crystal & theory & remark & formation energy per atom [eV atom⁻¹] \\
\hline
amorphous Si42Al31Ta27 oxide & ML-r2SCAN+rVV10 & a learned potential made the glass & -3.01 \\
amorphous W38Ga33Si29 & ML-DFT-r2SCAN & a learned potential made the glass & 0.15 \\
glassy Hf0.61Zr0.22Si0.17O2 & ML-r2SCAN+rVV10 & a learned potential made the glass & -3.58 \\
glassy Al2O3-PbO (37.9 mol% Al2O3, balance PbO) & ML-r2SCAN+rVV10 & a learned potential made the glass & -2.39 \\